Estimates, from a fitted model

# ML-estimated Young's modulus [GPa]; ML-estimated atomic volume [Å³/atom]; ML-estimated thermal conductivity [W/(m K)]; ML-estimated bulk modulus B [GPa]; ML-estimated melting point T_m [K]
Yb₀.₉₇Sc₀.₀₃ = 24 40.7 1.4 17 1000
B7Ti6 = 470 10.24 63 220 2700
Nb₀.₄₉Fe₂.₅₁ = 220 12.75 17 170 1600
Zr₃Sc₅N₈ = 410 11.51 57 220 3100
CoSi0.96Ge0.04 = 290 11.11 6.3 210 1600
V₀.₅₆Cr₀.₄₄ = 180 12.91 46 190 2000
Al₀.₀₉Fe₀.₃₇Nb₀.₁₀₈Ta₀.₄₃₂ = 250 15.02 10 210 1900
Ti₀.₃₄₂Hf₀.₀₃₈Ta₀.₅₃V₀.₀₉C = 500 10.80 17 290 3100
CaCo11Sn3Ge8 = 220 14.35 17 150 1300
Mn₁₂N₅ = 220 10.53 9 140 1500
Al₂Co (No. 140) = 190 13.66 31 130 1400
Cu₂FN = 59 12.09 5.3 71 840
Fe₁.₁Ge₂.₉N₀.₈₆ = 170 14.22 9 130 1000
NbCu₂ = 200 13.66 56 170 1400
Sc₂Mn₂Ga₅Co = 160 15.78 10 100 1300
AlPt₄Tb = 200 16.75 11 190 2000
Sb16Se3 = 53 29.5 2.4 41 730
TmSbO₄ = 180 12.36 5.5 170 2000
Ca₂Ga₂O₅ = 160 12.39 4.4 140 1900
Hf₂BrB = 170 17.44 23 120 2200
Sr₅As₃ = 55 31.7 1.3 40 1700
Zr₆V₄C₇N₃ = 390 11.41 15 230 2700
InTi6GeN4 = 280 12.19 6.7 190 2300
ZrHfCN = 440 12.22 51 250 3500
Ta₂NiN = 320 12.58 20 280 2100
Hf₀.₅₅Nb₀.₄₅B₂ = 559 9.38 100 270 3400
Ba₃FeNO = 50 25.5 0.9 47 1200
Mo₂SiSe = 220 15.81 18 170 1800
Pt13Zn126 = 110 14.66 49 100 930
GaSn3C = 79 22.6 10 65 700
Nb2C = 290 13.89 38 240 2800
Tb₀.₄Tm₀.₆ (No. 194) = 64 30.7 9 43 1600